Estimates for ideal, clean interfaces

We ran ML-r2SCAN+rVV10 on Pmmn Ag3Sn(001) on Im-3m V(110) and found that its work of separation is 3.15 J/m². When trigonal ZrTe2(0001) covered by monoclinic CoGe(001) is calculated with ML-r2SCAN+rVV10, the work of separation is 1.35 J/m². When β-ZrMo2O8(20-1) covered by cubic Fe(110) is calculated with ML-r2SCAN+rVV10 (remark: this method failed a lab check: work of separation), the work of separation is 2 J/m². We ran ML-r2SCAN+rVV10 on tetragonal Sr2Nb5O9(001) covered by C49 ZrSi2(001) and found that its work of separation is 1.28 J/m². When P63/mmc Ti2InN(0001) on P42/mnm MoO2(101) is calculated with ML-r2SCAN+rVV10, the work of separation is 4.21 J/m². When the Li(110)/C49-structured TiSi2(010) interface is calculated with ML-r2SCAN+rVV10 (remark: this method has passed no lab check, and failed one on pairs that react), the work of separation is 1.92 J/m². When tetragonal ZnF2(110) covered by hexagonal NbSi2(10-10) is calculated with ML-r2SCAN+rVV10 (remark: this method failed a lab check: work of separation), the work of separation is 1.48 J/m². When cubic BaMoO3(111) covered by trigonal NiTe2(0001) is calculated with ML-r2SCAN+rVV10, the work of separation is 1.84 J/m². We ran ML-r2SCAN+rVV10 on cubic Rb2O(111) covered by hexagonal TiB2(10-11) (remark: this method failed a lab check: work of separation) and found that its work of separation is 0.6 J/m². We ran ML-r2SCAN+rVV10 on monoclinic TaAs2(20-1) covered by tetragonal Ti5Si4(101) and found that its work of separation is 2.71 J/m². We ran ML-r2SCAN+rVV10 on cubic VN(100) covered by hexagonal VP(10-10) and found that its work of separation is 0.94 J/m². We ran ML-r2SCAN+rVV10 on trigonal Sc2C(0001) covered by orthorhombic LaRh(010) and found that its work of separation is 1.96 J/m².